La₄N₂S₃ (C2/m, #12) by ML-G0W0 with spin-orbit coupling => predicted band gap 2.5 eV
ordered Sn₀.₅Si₀.₅FeO₃ (C2/c, #15) by ML-HSE06 => predicted band gap 2.4 eV
BaPoO₃ (Imma, #74) by ML-HSE06 => predicted band gap 1.2 eV
K₂PaLuSe₆ (Fm3̄m, #225) by ML-HSE06 => predicted band gap 1.2 eV
Al2ZnSiGe3N8 (P6322) by ML-HSE06 => predicted band gap 3.5 eV
La₁₀V₁₅O₄₄ (P1, #1) by ML-HSE06 => predicted band gap 1.6 eV
Ca₄Ni₂IrPt₂N₃ (Pmmm, #47) by ML-HSE06 => predicted band gap 0.0 eV
AgInSiS4 (I-4) by ML-GW (G₀W₀@r²SCAN) => predicted band gap 3.2 eV